Estimates for ideal, clean interfaces

compound	method	remark	W_sep [J/m²]
Ce(111) coating on MoN(101̄1)	ML-r2SCAN+rVV10	this method has passed no lab check, and failed one on pairs that react	3.45
hexagonal AuSn(101̄0) grown on tetragonal Ba₂Nb₅O₉(001)	ML-r2SCAN+rVV10	-	1.05
monoclinic TaSe₃(001) grown on cubic HfPdSn(110)	ML-r2SCAN+rVV10	this method failed a lab check: work of separation	1.49
cubic KMgF₃(110) grown on orthorhombic SrHfO₃(010)	ML-r2SCAN+rVV10	-	1.01
fcc Pt(111) grown on rhombohedral NaNO₃(101̄1)	ML-r2SCAN+rVV10	this method failed a lab check: work of separation	0.47
orthorhombic Si₂CN₄(100) grown on cubic CaO(100)	ML-r2SCAN+rVV10	-	1.65
Pm-3m AuZn(110) on Fm-3m CaO(100)	ML-r2SCAN+rVV10	this method failed a lab check: work of separation	0.9
I4/m Ba2CaWO6(112) on Pm-3m CsBr(110)	ML-r2SCAN+rVV10	-	0.71
Mg(0001) coating on BaO(110)	ML-r2SCAN+rVV10	this method failed a lab check: a work of adhesion's change between two substrates	1.07
CuPd(110) on B-ended ScB2(11−21) (aluminium diboride structure)	ML-r2SCAN+rVV10	this method has passed no lab check, and failed one on pairs that react	4
β-TeO₃(011̄2) grown on rhombohedral Ge₄As₂Te₇(0001)	ML-r2SCAN+rVV10	-	1.13
orthorhombic ZrSi(010) grown on cubic ZnSe(110)	ML-r2SCAN+rVV10	this method failed a lab check: work of separation	0.57